Surrogate-model predictions

surrogate r²SCAN+rVV10 run on C2/m Pt3Si (11-1)/Fd-3m ScNi2 (111) interface finished: work of separation = 4.52 J/m²
surrogate r²SCAN+rVV10 run on CdF2 (111) covered by Mg (0001) (remark: this method failed a lab check: a work of adhesion's change between two substrates) finished: work of separation = 1.69 J/m²
surrogate r²SCAN+rVV10 run on P-6m2 WN (10-12)/Pnma LaYO3 (100) interface (remark: this method failed a lab check: work of separation) finished: work of separation = 2.25 J/m²
surrogate r²SCAN+rVV10 run on P42/mnm ZnF2 (110)/R-3m Sr3V2O8 (01-12) interface finished: work of separation = 0.79 J/m²
surrogate r²SCAN+rVV10 run on LaInO3 (100) covered by AgMg (110) (remark: this method failed a lab check: a work of adhesion's change between two substrates) finished: work of separation = 1.64 J/m²
surrogate r²SCAN+rVV10 run on P6/mmm NbAu2 (10-10)/C2/m ZnV2O6 (001) interface (remark: this method failed a lab check: work of separation) finished: work of separation = 2.84 J/m²
surrogate r²SCAN+rVV10 run on P4/nmm ThOSe (001)/F-43m ScNiBi (100) interface finished: work of separation = 0.99 J/m²
surrogate r²SCAN+rVV10 run on I-43m Ca4Al6O13 (100)/Fm-3m CaS (100) interface finished: work of separation = 0.84 J/m²
surrogate r²SCAN+rVV10 run on Fm-3m Rh(100) on F-43m LiZnN(110) (remark: this method failed a lab check: work of separation) finished: work of separation = 2.67 J/m²
surrogate r²SCAN+rVV10 run on P42/nmc HfO2 (101)/P-62m CaAgP (10-10) interface finished: work of separation = 1.15 J/m²
surrogate r²SCAN+rVV10 run on Cmcm YGe3(010) on Im-3m Na(100) finished: work of separation = 1.24 J/m²
surrogate r²SCAN+rVV10 run on Li2O (110) covered by Ga (010) (remark: this method failed a lab check: a work of adhesion's change between two substrates) finished: work of separation = 0.87 J/m²
surrogate r²SCAN+rVV10 run on P-31c Ti3O(10-10) on Fm-3m Ni(100) finished: work of separation = 4.77 J/m²
surrogate r²SCAN+rVV10 run on Fm-3m Fe3Al (110)/Pm-3m ScPt (111) interface finished: work of separation = 3.31 J/m²
surrogate r²SCAN+rVV10 run on P6/mmm NbAu2(11-20) on C2/c Bi2Se3O10(110) (remark: this method failed a lab check: work of separation) finished: work of separation = 2.55 J/m²
surrogate r²SCAN+rVV10 run on P6/mmm YSi2 (10-11)/P42/nmc ZrO2 (001) interface (remark: this method failed a lab check: work of separation) finished: work of separation = 0.98 J/m²
surrogate r²SCAN+rVV10 run on Mg-terminated KMgF3 (001) covered by CoAl (110) (remark: this method failed a lab check: a work of adhesion's change between two substrates) finished: work of separation = 0.5 J/m²
surrogate r²SCAN+rVV10 run on P4/mmm TiAlN2 (110) [rock salt (100)]/Fm-3m SrTe (100) interface (remark: this method failed a lab check: work of separation) finished: work of separation = 0.48 J/m²
surrogate r²SCAN+rVV10 run on Pm-3m ScPd3 (110)/P63/mmc Sr (10-11) interface finished: work of separation = 2.68 J/m²
surrogate r²SCAN+rVV10 run on F-43m ZnS (100)/R-3 SbI3 (10-11) interface finished: work of separation = 0.38 J/m²
surrogate r²SCAN+rVV10 run on Sc(0001) on Sc-ended ScB2(0001) (aluminium diboride structure) (remark: this method has passed no lab check, and failed one on pairs that react) finished: work of separation = 2.77 J/m²
surrogate r²SCAN+rVV10 run on Fm-3m Co2MnSi(211) on Pm-3m SrTiO3(100) (remark: this method failed a lab check: work of separation) finished: work of separation = 1.69 J/m²
surrogate r²SCAN+rVV10 run on P63/mmc Ti2AlN (0001)/Pm-3m Ti3InN (100) interface finished: work of separation = 3.96 J/m²
surrogate r²SCAN+rVV10 run on P63/mmc Ti2AlN(0001) on Fm-3m PbSe(100) (remark: this method failed a lab check: work of separation) finished: work of separation = 3.06 J/m²
surrogate r²SCAN+rVV10 run on Cmcm BaPd (010)/Fd-3m LaNi2 (110) interface finished: work of separation = 1.07 J/m²
surrogate r²SCAN+rVV10 run on R-3m LiCoO2 (10-14)/Pnma Ca2Sn (001) interface finished: work of separation = 1.35 J/m²
surrogate r²SCAN+rVV10 run on Pnma Ca2Si (001)/Pnma BaBr2 (100) interface finished: work of separation = 0.56 J/m²
surrogate r²SCAN+rVV10 run on Pm-3m CuAu3 (100)/P63/mmc PtSn (10-10) interface finished: work of separation = 2.09 J/m²
surrogate r²SCAN+rVV10 run on P-3m1 CaMg2N2 (0001)/R-3 SbI3 (0001) interface finished: work of separation = 0.43 J/m²
surrogate r²SCAN+rVV10 run on Fm-3m Co2MnSi (111)/Fm-3m Co2MnGa (111) interface finished: work of separation = 6.06 J/m²
surrogate r²SCAN+rVV10 run on BeAl2O4 (101) covered by Al (111) (remark: this method failed a lab check: a work of adhesion's change between two substrates) finished: work of separation = 1.14 J/m²
surrogate r²SCAN+rVV10 run on Pm-3m SrTiO3 (100)/I4/mmm BaO2 (001) interface finished: work of separation = 1.44 J/m²